Machine-learning estimates, not calculations

Calculations on La on Al's site next to S on O's site in θ-Al2O3 in C2/m with surrogate hybrid DFT (HSE06) yield a binding energy for La_{Al}[0] + S_{O}[0] → (La_{Al}-S_{O})[0] (positive = bound) of 0.23 eV.
With ML-hybrid DFT (HSE06), we obtain for a substitutional Sb impurity at the Ge site paired with a substitutional Zn impurity at the Ge site in rutile germania in P4₂/mnm, no. 136 a binding energy for Sb_{Ge}[+1] + Zn_{Ge}[−2] → (Sb_{Ge}-Zn_{Ge})[−1] (positive = bound) of 0.95 eV.
With ML-predicted hybrid DFT (HSE06), we obtain for a substitutional As impurity at the O site paired with an O vacancy in tetragonal rutile stannic oxide a binding energy for As_{O}[−1] + V_{O}[+2] → (As_{O}-V_{O})[+1] (positive = bound) of 1.94 eV.
With estimated hybrid DFT (HSE06), we obtain for a substitutional B impurity at the Ga site paired with a Fe interstitial defect in gallium(III) nitride a binding energy for neutral pair from neutral constituents (positive = bound) of 0.79 eV.
With estimated hybrid DFT (HSE06), we obtain for a substitutional Hf impurity at the Cd site paired with a substitutional Ta impurity at the Cd site in cadmium telluride a binding energy for E_F at the CBM (positive = bound) of 0.13 eV.
With ML-estimated hybrid DFT (HSE06), we obtain for a substitutional Nb impurity at the W site paired with a substitutional Si impurity at the W site in 2H-tungsten disulphide (remark: shallow levels aren't counted) a (−2/−1) thermodynamic transition level above the valence band edge of 0.81 eV.
Calculations on a substitutional C impurity at the In site paired with a substitutional Nb impurity at the Ga site in CuAu-type In₀.₅Ga₀.₅As (atomically ordered alloy) with ML-estimated hybrid DFT (HSE06) (remark: shallow levels aren't counted) yield a (+1/+3) thermodynamic transition level above the valence band edge of 0.04 eV.
Calculations on a Cu interstitial defect paired with a Mn interstitial defect in monoclinic zirconium dioxide with surrogate hybrid DFT (HSE06) yield a binding energy for Cuᵢ[−1] + Mnᵢ[−1] → (Cuᵢ-Mnᵢ)[−2] (positive = bound) of 0.42 eV.
With surrogate hybrid DFT (HSE06), we obtain for Ag on a lattice site paired with As on a lattice site in silicon a binding energy for Ag_{Si}[−2] + As_{Si}[+1] → (Ag_{Si}-As_{Si})[−1] (positive = bound) of 1.35 eV.
Calculations on a substitutional Na impurity at the In site paired with a substitutional Zr impurity at the Ga site in IGZO in P2/m, no. 10 (atomically ordered alloy) with estimated hybrid DFT (HSE06) yield a binding energy for Na_{In}[0] + Zr_{Ga}[+1] → (Na_{In}-Zr_{Ga})[+1] (positive = bound) of 0.24 eV.
Calculations on a substitutional P impurity at the Cu site paired with a Na interstitial defect in copper(I) oxide in Pn-3m, no. 224 with surrogate hybrid DFT (HSE06) yield a binding energy for neutral pair from neutral constituents (positive = bound) of 0.27 eV.
With ML-hybrid DFT (HSE06), we obtain for a substitutional Nb impurity at the W site paired with a K interstitial defect in 2H-tungsten diselenide in P6₃/mmc, no. 194 a binding energy for E_F at the CBM (positive = bound) of 0.39 eV.
With ML-hybrid DFT (HSE06), we obtain for a substitutional Fe impurity at the Ti site paired with a substitutional P impurity at the Ti site in anatase (titania) (remark: shallow levels aren't counted) a (+2/+3) thermodynamic transition level above the valence band edge of 0.53 eV.
Calculations on Sc on Al's site next to Zr on Al's site in wurtzite AlN in P63mc with ML-predicted hybrid DFT (HSE06) yield a binding energy for E_F at the CBM (positive = bound) of 0.58 eV.
With ML-estimated hybrid DFT (HSE06), we obtain for S on a lattice site paired with a Li interstitial defect in germanium (remark: shallow levels aren't counted) a (−1/+1) thermodynamic transition level above the valence band edge of 0.73 eV.
With ML-predicted hybrid DFT (HSE06), we obtain for Bi migration by the interstitial mechanism in Si3N4 in P63/m (β-phase, charge 0) a migration barrier of 0.31 eV.
Calculations on a substitutional Al impurity at the In site paired with a H interstitial defect in cubic indium(III) oxide with ML-predicted hybrid DFT (HSE06) yield a binding energy for Al_{In}[0] + Hᵢ[+1] → (Al_{In}-Hᵢ)[+1] (positive = bound) of 0.23 eV.
Calculations on S interstitial migration in magnesia (q = -2) with ML-hybrid DFT (HSE06) yield a migration barrier of 1.85 eV.
Calculations on the N–vacancy pair moving on the Nb sublattice in niobium metal with ML-estimated DFT (r2SCAN) yield a migration barrier of 1.24 eV.
Calculations on Lu migration by the vacancy mechanism in SiC in P63mc (4H, on C's site, paired with a vacancy of C, charge -1) with ML-DFT (r2SCAN) yield a migration barrier of 4.64 eV.
Calculations on a substitutional Ti impurity at the Zr site paired with a substitutional Zn impurity at the Zr site in zircon-type ZrSiO₄ with estimated hybrid DFT (HSE06) (remark: shallow levels aren't counted) yield a (0/+1) thermodynamic transition level above the valence band edge of 0.31 eV.
Calculations on vanadium interstitial migration in β-gallium(III) oxide (q = +4) with ML-DFT (r2SCAN) yield a migration barrier of 0.95 eV.
With ML-predicted hybrid DFT (HSE06), we obtain for a substitutional As impurity at the N site paired with a Na interstitial defect in zinc-blende boron nitride (remark: shallow levels aren't counted) a (+1/+2) thermodynamic transition level above the valence band edge of 0.17 eV.
Calculations on Ga on P's site next to a vacancy of P in zinc-blende InP in F-43m with ML-hybrid DFT (HSE06) (remark: shallow levels aren't counted) yield a (+1/+2) thermodynamic transition level above the valence band edge of 0.33 eV.